Estimates for ideal, clean interfaces

## HoRh(110) (Pm-3m)/KI(110) (Fm-3m) junction
surrogate r2SCAN+rVV10 results
remark: this method failed a lab check: work of separation
W_sep: 0.7 J/m^2

## Fm-3m Co2FeAl(110) on Pm-3m Ba3SnO(110)
surrogate r2SCAN+rVV10 results
W_sep: 1.2 J/m^2

## RbErS2(0001) (R-3m)/RbTbSe2(11-20) (R-3m) junction
surrogate r2SCAN+rVV10 results
W_sep: 0.3 J/m^2

## ZrIr3(111) (Pm-3m)/Ni2Ge(001) (Pnma) junction
surrogate r2SCAN+rVV10 results
W_sep: 4.3 J/m^2

## CaZrO3(010) (Pnma)/CaF2(110) (Fm-3m) junction
surrogate r2SCAN+rVV10 results
W_sep: 1.2 J/m^2

## Ag2F(10-10) (P-3m1)/Mo(111) (Im-3m) junction
surrogate r2SCAN+rVV10 results
W_sep: 2.7 J/m^2

## Nb2Se(100) (C2/m)/Ca(110) (Fm-3m) junction
surrogate r2SCAN+rVV10 results
W_sep: 1.4 J/m^2

## Im-3m W(110) on Cmcm NbB(001)
surrogate r2SCAN+rVV10 results
W_sep: 5.3 J/m^2

## Pm-3m BaZrO3(110) on I-42d CdSnP2(101)
surrogate r2SCAN+rVV10 results
W_sep: 0.9 J/m^2

## ScGe2(010) (Cmcm)/YSi2(103) (I4_1/amd) junction
surrogate r2SCAN+rVV10 results
W_sep: 1.9 J/m^2

## Ti3Al(10-10) (P6_3/mmc)/NbTe2(20-1) (C2/m) junction
surrogate r2SCAN+rVV10 results
W_sep: 1.9 J/m^2

## I4/mcm Mo5Si3(110) on R-3m PtTe(0001)
surrogate r2SCAN+rVV10 results
W_sep: 1.9 J/m^2

## P-62m Pd2Si(10-10) on P63/mmc Os(0001)
surrogate r2SCAN+rVV10 results
W_sep: 4.1 J/m^2

## Fe3Al(111) (Fm-3m)/Ru5Si3(010) (Pbam) junction
surrogate r2SCAN+rVV10 results
W_sep: 4.4 J/m^2

## F-43m AlAs(110) on Cmm2 V2MoO8(010)
surrogate r2SCAN+rVV10 results
W_sep: 1.4 J/m^2

## Cu(111) (Fm-3m)/Ba3SnO(111) (Pm-3m) junction
surrogate r2SCAN+rVV10 results
W_sep: 1.9 J/m^2